Q: What does ML-r²SCAN with HSE06 band edges give for Cd2SeTe(001) covered by ZrCr2 (remark: this method failed a lab check)?
A: The electron Schottky barrier is 0.00 eV.

Task: estimate the ML-r²SCAN with HSE06 band edges result for H-terminated diamond(111) covered by Au3Cu (remark: this method failed a lab check).
Answer: electron Schottky barrier 4.83 eV

Task: estimate the ML-r²SCAN with HSE06 band edges result for β-Ga2O3(100) covered by Rh2P (remark: this method failed a lab check).
Answer: electron Schottky barrier 0.84 eV

Q: What does ML-r²SCAN with HSE06 band edges give for β-Ga2O3(100) covered by PdGe (remark: this method failed a lab check)?
A: The electron Schottky barrier is 0.65 eV.

Q: What does ML-r²SCAN with HSE06 band edges give for Ta2Co on Si(001) (remark: this method failed a lab check)?
A: The electron Schottky barrier is 0.50 eV.

Q: What does ML-r²SCAN with HSE06 band edges give for Si(111) covered by PdCu, with W segregation (remark: this method failed a lab check)?
A: The electron Schottky barrier is 0.60 eV.

Task: estimate the ML-r²SCAN with HSE06 band edges result for 4H-SiC(0001) covered by LaC2 (remark: this method failed a lab check).
Answer: electron Schottky barrier 1.06 eV

Task: estimate the ML-r²SCAN with HSE06 band edges result for ZrNi2Ga on InGaP2(001) (remark: this method failed a lab check).
Answer: electron Schottky barrier 0.66 eV

Q: What does ML-r²SCAN with HSE06 band edges give for HfSn on ZnO(000-1) (remark: this method failed a lab check)?
A: The electron Schottky barrier is 0.19 eV.

Task: estimate the ML-r²SCAN with HSE06 band edges result for GaN(10-10) covered by Nb3In (remark: this method failed a lab check).
Answer: electron Schottky barrier 0.89 eV

Q: What does ML-r²SCAN with HSE06 band edges give for Zr3In on AlP(001) (remark: this method failed a lab check)?
A: The electron Schottky barrier is 0.38 eV.

Q: What does ML-r²SCAN with HSE06 band edges give for ZnO(10-10) covered by Pt2Te3 (remark: this method failed a lab check)?
A: The electron Schottky barrier is 0.66 eV.

Task: estimate the ML-r²SCAN with HSE06 band edges result for GaP(110) covered by LaPd5 (remark: this method failed a lab check).
Answer: electron Schottky barrier 1.36 eV

Task: estimate the ML-r²SCAN with HSE06 band edges result for Si(111) covered by Lu5Si3, with Pt segregation (remark: this method failed a lab check).
Answer: electron Schottky barrier 0.24 eV

Q: What does ML-r²SCAN with HSE06 band edges give for diamond(001) covered by Sc5Si3 (remark: this method failed a lab check)?
A: The electron Schottky barrier is 3.96 eV.

Q: What does ML-r²SCAN with HSE06 band edges give for Cd2SeTe(001) covered by ZrNi2Ga (remark: this method failed a lab check)?
A: The electron Schottky barrier is -0.13 eV.

Task: estimate the ML-r²SCAN with HSE06 band edges result for Ge(111) covered by HfAl3 (remark: this method failed a lab check).
Answer: electron Schottky barrier 0.52 eV

Q: What does ML-r²SCAN with HSE06 band edges give for AlGaN2(10-10) covered by Pt3In (remark: this method failed a lab check)?
A: The electron Schottky barrier is 2.35 eV.

Task: estimate the ML-r²SCAN with HSE06 band edges result for AlGaN2(000-1) covered by LaPb3 (remark: this method failed a lab check).
Answer: electron Schottky barrier 2.38 eV

Task: estimate the ML-r²SCAN with HSE06 band edges result for GaP(001) covered by LaGe (remark: this method failed a lab check).
Answer: electron Schottky barrier 0.92 eV

Task: estimate the ML-r²SCAN with HSE06 band edges result for EuSi2 on AlGaSb2(001) (remark: this method failed a lab check).
Answer: electron Schottky barrier 0.35 eV

Q: What does ML-r²SCAN with HSE06 band edges give for MgGa2 on F-terminated diamond(111) (remark: this method failed a lab check)?
A: The electron Schottky barrier is 0.49 eV.

Q: What does ML-r²SCAN with HSE06 band edges give for Sc3RuC4 on β-Ga2O3(100) (remark: this method failed a lab check)?
A: The electron Schottky barrier is 0.00 eV.

Q: What does ML-r²SCAN with HSE06 band edges give for CdS(0001) covered by MoIr3 (remark: this method failed a lab check)?
A: The electron Schottky barrier is 0.09 eV.

Q: What does ML-r²SCAN with HSE06 band edges give for 3C-SiC(110) covered by ZrGe (remark: this method failed a lab check)?
A: The electron Schottky barrier is 0.48 eV.

Task: estimate the ML-r²SCAN with HSE06 band edges result for GaSb(001) covered by VPt2 (remark: this method failed a lab check).
Answer: electron Schottky barrier 0.46 eV

Q: What does ML-r²SCAN with HSE06 band edges give for ScIn3 on ZnSe(001) (remark: this method failed a lab check)?
A: The electron Schottky barrier is 0.54 eV.

Task: estimate the ML-r²SCAN with HSE06 band edges result for GaN(10-10) covered by CuGa2 (remark: this method failed a lab check).
Answer: electron Schottky barrier 1.00 eV

Task: estimate the ML-r²SCAN with HSE06 band edges result for β-Ga2O3(010) covered by Ag (remark: this method failed a lab check).
Answer: electron Schottky barrier 1.29 eV

Task: estimate the ML-r²SCAN with HSE06 band edges result for VNi3 on GaP(110) (remark: this method failed a lab check).
Answer: electron Schottky barrier 1.23 eV

Q: What does ML-r²SCAN with HSE06 band edges give for TaNi2Ga on InAs(001) (remark: this method failed a lab check)?
A: The electron Schottky barrier is -0.41 eV.

Task: estimate the ML-r²SCAN with HSE06 band edges result for AlGaN2(0001) covered by Nb3Os (remark: this method failed a lab check).
Answer: electron Schottky barrier 1.23 eV